Estimates for ideal, clean interfaces

compound & functional & remark & W_sep [J/m^2] \\
\hline
P63/mmc Cd(10-11) covered by Cmcm Zr3AlN(021) & ML-estimated r2SCAN+rVV10 & - & 2.59 \\
P63/mmc Ti3SiC2(0001) covered by Pm-3m NiAl(111) & ML-estimated r2SCAN+rVV10 & - & 4.36 \\
P63/mmc AuSn(10-11) covered by Pm-3n W(100) & ML-estimated r2SCAN+rVV10 & - & 3.15 \\
Pm-3n V3Ge(110) on F-43m LiZnN(110) & ML-estimated r2SCAN+rVV10 & this method failed a lab check: work of separation & 3.46 \\
P4/nmm Ta2Se(001) covered by I4/mcm CuAl2(110) & ML-estimated r2SCAN+rVV10 & - & 0.67 \\
I4/mmm Bi2O2Se(103) covered by P4/mmm NbIr(100) & ML-estimated r2SCAN+rVV10 & this method failed a lab check: work of separation & 2.7 \\
P42/n Ag4SiO4(110) covered by R-3m CuInO2(11-20) & ML-estimated r2SCAN+rVV10 & - & 1.24 \\
P42/mnm CoGa3(111) covered by I4/mmm HfH2(101) & ML-estimated r2SCAN+rVV10 & - & 2.29 \\
Fm-3m KF(100) covered by Im-3m Na(110) & ML-estimated r2SCAN+rVV10 & this method failed a lab check: work of separation & 0.17 \\
Pt-ended delafossite-structured PtCoO2(0001)/W(110) interface & ML-estimated r2SCAN+rVV10 & this method has passed no lab check, and failed one on pairs that react & 6.87 \\
P4/nmm LaCuOSe(102) covered by R-3m NaRhO2(10-14) & ML-estimated r2SCAN+rVV10 & - & 1.03 \\
P4/mbm KAlF4(001) covered by P-4m2 AlGaAs2(001) [zincblende (100)] & ML-estimated r2SCAN+rVV10 & - & 0.17 \\